Surrogate-model predictions

At the estimated r²SCAN+rVV10 level, fluorite-type PtIn2(111) on hexagonal close-packed Os(0001) shows a work of separation W_sep of 3.09 J/m². At the estimated r²SCAN+rVV10 level, trigonal BaMg2As2(0001) on rhombohedral KHoS2(0001) shows a work of separation W_sep of 0.26 J/m². At the estimated r²SCAN+rVV10 level, Fm-3m Co2FeAl(100) on Fm-3m Ir2P(100) shows a work of separation W_sep of 6.28 J/m². According to estimated r²SCAN+rVV10, D019 Ti3Al(10-10) on orthorhombic PbCl2(001) (remark: this method failed a lab check: work of separation) has a work of separation W_sep of 1.76 J/m². At the estimated r²SCAN+rVV10 level, cuprite Cu2O(110) on cubic Sc4C3(110) shows a work of separation W_sep of 3.1 J/m². According to estimated r²SCAN+rVV10, Cr(110) on CeO2(111) (fluorite structure) (remark: this method failed a lab check: a work of adhesion's change between two substrates) has a work of separation W_sep of 2.81 J/m². At the estimated r²SCAN+rVV10 level, cubic LaSn3(110) on tetragonal MnIr(110) shows a work of separation W_sep of 2.73 J/m². According to estimated r²SCAN+rVV10, Cc Cu2GeS3(010) on I-42m Cu2WS4(001) has a work of separation W_sep of 0.24 J/m². According to estimated r²SCAN+rVV10, orthorhombic IrGe(011) on tetragonal TiAl3(001) has a work of separation W_sep of 3.22 J/m². At the estimated r²SCAN+rVV10 level, the Ca-terminated CaTiO3(010) (orthorhombic perovskite structure)–RuAl(110) interface (remark: this method failed a lab check: a work of adhesion's change between two substrates) shows a work of separation W_sep of 1.08 J/m². According to estimated r²SCAN+rVV10, the YB-terminated YB2(11−21) (aluminium diboride structure)–Be(0001) interface (remark: this method has passed no lab check, and failed one on pairs that react) has a work of separation W_sep of 2.93 J/m². At the estimated r²SCAN+rVV10 level, AlB2-type ThNi2(10-10) on orthorhombic Sr2Ta2O7(010) (remark: this method failed a lab check: work of separation) shows a work of separation W_sep of 1.6 J/m². According to estimated r²SCAN+rVV10, rhombohedral Pd20Te7(11-20) on NaCl-type InTe(111) has a work of separation W_sep of 1.7 J/m². At the estimated r²SCAN+rVV10 level, D0a Cu3Al(100) on orthorhombic Ca2SiO4(100) (remark: this method failed a lab check: work of separation) shows a work of separation W_sep of 0.88 J/m². According to estimated r²SCAN+rVV10, hexagonal CuAlO2(10-10) on tetragonal LaCuOS(001) has a work of separation W_sep of 0.74 J/m². At the estimated r²SCAN+rVV10 level, D019 Ti3Al(0001) on tetragonal PbClF(001) (remark: this method failed a lab check: work of separation) shows a work of separation W_sep of 1.33 J/m².